Values estimated by a neural network for known or invented materials (not calculations):

With an ML model of the study of adsorption in HSE06+D4 (starting from r2SCAN's structures), we obtain for the (110) surface of Ir<sub>7</sub>Rh<sub>7</sub>Ta<sub>10</sub>W<sub>5</sub>Zn<sub>7</sub> (F-43m) a ΔE<sub>ads</sub>(OH) at the HSE06-D4 level of -1.95 eV.

With ML-DFT-r2SCAN, we obtain for a La<sub>3</sub>Os gate on amorphous SiO<sub>2</sub> (remark: a learned potential made the glass; this method failed a lab check) an EWF of 3.02 eV.

With ML-r2SCAN+rVV10, we obtain for amorphous Si84Al9B7 oxynitride with 67% N (remark: a learned potential made the glass) a modulus of elasticity in tension of 195 GPa.

With ML-DFT-r2SCAN, we obtain for Al<sub>3</sub>Co<sub>25</sub>Pt<sub>3</sub>Sc<sub>11</sub>Si<sub>4</sub> (P-4m2) an ω<sub>p</sub> of 2.32 eV.

Calculations on As<sub>3</sub>Ca<sub>2</sub>H<sub>12</sub>N<sub>4</sub>O<sub>12</sub>P (P-1) with ML-DFT-r2SCAN yield an ion-clamped dielectric constant of 2.69.

With ML-DFT-r2SCAN, we obtain for GaN<sub>2</sub>Sc (R-3c) a bulk modulus B<sub>0</sub> of 199 GPa.

With ML-r2SCAN+rVV10 with HSE06 band edges, we obtain for 1L-PdS<sub>2</sub>/Cu(110) (remark: this method failed a lab check) an n-type Schottky barrier height of 0.57 eV.

With ML-DFT-r2SCAN, we obtain for the (001) surface of HfIr2Cu (P4/mmm) a surface energy of 2.52 J/m2.

With ML-r2SCAN+rVV10, we obtain for amorphous 45TiO<sub>2</sub>·15B<sub>2</sub>O<sub>3</sub>·30ZrO<sub>2</sub>·10Nb<sub>2</sub>O<sub>5</sub> (remark: a learned potential made the glass) a density of 4.11 g/cm^3.

With ML-DFT-HSE06, we obtain for Ni on C's site in CaCO3 (P21/c) (remark: further charges may be stable) an acceptor level (0/1-) above E<sub>v</sub> of 2.29 eV.

With ML-DFT-r2SCAN, we obtain for Ir<sub>2</sub>La<sub>15</sub>Pd<sub>3</sub> (I4/mmm) an estimated band gap of 0.00 eV.

With ML-DFT-HSE06, we obtain for a substitutional F impurity at the Te site (F<sub>Te</sub>) in Cd<sub>4</sub>S<sub>2</sub>SeTe (I-42m) (remark: further charges may be stable) a donor level (1+/0) above E<sub>v</sub> of 1.60 eV.

Calculations on EuGe<sub>2</sub>Sc (Cmcm) with ML-DFT-r2SCAN yield an ω<sub>p</sub> of 2.20 eV.

Calculations on La<sub>4</sub>O<sub>12</sub>PbTi<sub>2</sub> (R-3) with ML-DFT-r2SCAN (remark: without LO-TO splitting) yield an ω<sub>max</sub>(Γ) of 708 1/cm.

With ML-r2SCAN+U, we obtain for the (100) surface of KTi2VO6 (C2/c) (from the bulk band edges) a VBM depth below vacuum of 2.83 eV.

With ML-DFT-HSE06, we obtain for a neutral O vacancy (V<sub>O</sub>) in GeO<sub>5</sub>SrZr (C2/c) (in the oxygen-rich limit) an E<sub>f</sub> of 4.02 eV.

Calculations on CuTaZn<sub>2</sub> (P4/mmm) with ML-DFT-r2SCAN yield a ΔH<sub>f</sub> of -0.07 eV per atom.

Calculations on α-W(100) on KAlF<sub>4</sub>(001) with ML-r2SCAN+rVV10 (remark: this method failed a lab check) yield an ideal work of separation of 0.20 J/m2.

Calculations on 2L-TaFeTe<sub>4</sub> with ML-r2SCAN+rVV10 (remark: this method failed a lab check) yield a W<sub>sep</sub> of 0.360 J/m2.

With ML-DFT-r2SCAN, we obtain for K4IrH6 (Im-3m) a ΔH<sub>f</sub> of -0.30 eV per atom.

Calculations on interstitial H in PtS (P42/mbc) with ML-DFT-HSE06 (remark: further charges may be stable) yield a donor level (1+/0) above E<sub>v</sub> of 1.57 eV.

Calculations on a dilute Se solute in Ag (P63/mmc) with ML-DFT-r2SCAN yield an enthalpy of solution from the pure element of 0.10 eV.

Calculations on YZn on top of β-Ga<sub>2</sub>O<sub>3</sub>(001) with ML-r2SCAN with HSE06 band edges (remark: this method failed a lab check) yield an n-type Schottky barrier height of -0.10 eV.

With ML-r2SCAN+rVV10, we obtain for YSi(010) on Ag<sub>5</sub>SbS<sub>4</sub>(110) (remark: this method failed a lab check) an ideal work of separation of 1.89 J/m2.

Calculations on AuNpRbSe<sub>3</sub> (Cmcm) with ML-DFT-HSE06 yield an ion-clamped dielectric constant of 6.72.

Calculations on a largely disordered Al<sub>3</sub>Cd gate on amorphous ZrO<sub>2</sub> with ML-DFT-r2SCAN (remark: a learned potential made the glass; this method failed a lab check) yield an EWF of 3.57 eV.

Calculations on HgNa<sub>2</sub>O<sub>2</sub> (I4/mmm) with ML-DFT-r2SCAN yield a total (electronic + ionic) dielectric constant of 6.06.

Calculations on Ca<sub>2</sub>CoRh<sub>2</sub> (Immm) with ML-DFT-r2SCAN yield a bulk modulus B<sub>0</sub> of 86 GPa.

With ML-DFT-r2SCAN, we obtain for amorphous Si<sub>0.83</sub>Ta<sub>0.09</sub>Mg<sub>0.08</sub>O<sub>1.579</sub>N<sub>0.257</sub> (remark: a learned potential made the glass) a ΔE<sub>f</sub> of -2.59 eV per atom.

Calculations on a dilute In impurity in fcc metallic lithium with ML-DFT-r2SCAN yield an enthalpy of solution from the pure element of -0.84 eV.

With ML-r2SCAN+rVV10 with HSE06 band edges, we obtain for a GaSb(110)/BaZnO<sub>2</sub>(01-12) stack a valence band offset (film relative to the substrate) of 2.65 eV.

With ML-DFT-r2SCAN, we obtain for holmium oxysulfide (P-3m1) a bulk modulus B<sub>0</sub> of 135 GPa.